Output of a DFT surrogate for materials that may not exist (not calculations).

melt-quenched amorphous germanium-silicon-arsenic-selenium (22 at.% Ge, 8 at.% Si, 16 at.% As and 54 at.% Se) by ML-r²SCAN+D3 (remark: a learned potential made the glass) -> estimated bandgap energy with band tails omitted 1.66 eV
junction between Al<sub>0.375</sub>Ga<sub>0.625</sub>P and AlP, pseudomorphic on GaP(110) by ML-HSE06 + spin-orbit coupling (remark: this method failed a lab check) -> valence band offset ΔE<sub>v</sub> (positive if lower in AlP) 0.37 eV
Rb2TlFe6Ag3Br24 in P-1 by ML-hybrid DFT (HSE06) -> estimated band gap 2.13 eV
monoclinic Ba<sub>2</sub>Se<sub>4</sub>Si in P2<sub>1</sub>/m, (101) slab by ML-DFT (r2SCAN) -> VBM depth below vacuum 4.68 eV
tetragonal MgPbS<sub>4</sub>Sn in I-4 by ML-DFT (r2SCAN) -> estimated band gap 2.34 eV
monolayer WSSe (Se side down) on Zn(0001) by ML-r²SCAN+rVV10 with HSE06 band edges (remark: this method failed a lab check) -> Schottky barrier height for electrons 0.84 eV
amorphous Al66B19Si15 oxide by ML-r²SCAN+rVV10 (remark: a learned potential made the glass) -> Young's modulus (Y) 115 GPa
melt-quenched amorphous lutetium-antimony-selenium (28 at.% Lu, 23 at.% Sb and 49 at.% Se) by ML-r²SCAN with HSE06's shift (remark: a learned potential made the glass; this method failed a lab check) -> estimated band gap energy by the Tauc method 1.53 eV
LaPd3 in I4/mmm, (114) surface by ML-RPBE -> RPBE adsorption energy of H -0.49 eV
Ta2RuPdSn2 in I-42d, (001) surface, from the bulk band edges by ML-DFT (r2SCAN) -> VBM depth below vacuum 4.64 eV
In2MoTeO8 in Cmmm, (221) surface by ML-DFT (r2SCAN) -> VBM depth below vacuum 6.11 eV
trigonal C<sub>2</sub>CaGa<sub>2</sub> in P-3m1, pair of Ga_Ca and Ca_Ga antisite defects, charge: 0 by ML-DFT (r2SCAN) -> swap energy ΔE<sub>swap</sub> for two nearby atoms 4.55 eV
Y2Zr2O2N2I3H in P21/m by ML-hybrid DFT (HSE06) -> estimated band gap 2.35 eV
tetragonal InNaS<sub>2</sub> in P-4m2, S-on-In antisite defect by ML-hybrid DFT (HSE06) (remark: further charges may be stable) -> charge-state transition level (−/0) referenced to the VBM 1.39 eV
orthorhombic La<sub>2</sub>O<sub>7</sub>Zr<sub>2</sub> in Cmc2<sub>1</sub> by ML-DFT (r2SCAN) (remark: without LO-TO splitting) -> top zone-centre optical mode 754 cm-1
AgMgSe2 in C2/m by ML-r²SCAN+rVV10 -> unscreened plasma frequency 2.43 eV
triclinic Cl<sub>6</sub>HfTe<sub>8</sub> in P-1 by ML-r²SCAN+rVV10 (remark: without LO-TO splitting) -> top zone-centre optical mode 283 cm-1
In(101) on top of CuAl2-type Ta<sub>2</sub>B(101) by ML-r²SCAN+rVV10 (remark: this method failed a lab check) -> ideal work of separation (W<sub>sep</sub>) 2.88 J/m²
amorphous Ga2O3 on In2AsP by ML-r²SCAN with hybrid band edges (remark: a learned potential made the glass; this method failed a lab check) -> conduction band offset ΔE<sub>c</sub> (positive if lower in In<sub>2</sub>AsP) 0.82 eV
tetragonal CoCu<sub>2</sub>SiTe<sub>4</sub> in I-42m, neutral Si vacancy, at the Si-rich extreme by ML-r²SCAN+rVV10 -> formation enthalpy 1.50 eV
Ni3Se4 in R-3m by ML-DFT (r2SCAN) -> bulk resistivity at room temperature 25.5 μΩ cm
monoclinic InO<sub>8</sub>Se<sub>2</sub>Tl in C2/m by ML-DFT (r2SCAN) -> static ε<sub>r</sub> 11.3
orthorhombic IrTiZn<sub>2</sub> in Pmmn by ML-DFT (r2SCAN) -> bulk modulus B<sub>0</sub> 169 GPa
orthorhombic Na<sub>2</sub>S<sub>6</sub>Sn<sub>2</sub>Zn in Fdd2 by ML-r²SCAN and r²SCAN+rVV10 -> static ε<sub>r</sub> 8.3